These calculated values have been blurred a little, so none is exact

Crystal & System & Theory & Result \\
\hline
zircon-type HfSiO$_{4}$ & Al$_{\mathrm{Si}}$-N$_{\mathrm{O}}$ complex & approximate HSE06 & E$_{bind}$ (energy released on pairing) for Al$_{\mathrm{Si}}$ (q = -1) + N$_{\mathrm{O}}$ (q = +4) ⇌ (Al$_{\mathrm{Si}}$–N$_{\mathrm{O}}$) (q = +3) 4.08 eV \\
baddeleyite-type HfO$_{2}$ & Ti$_{\mathrm{Hf}}$-V$_{\mathrm{O}}$ complex & approximate HSE06 & E$_{bind}$ (energy released on pairing) for neutral defects 1.51 eV \\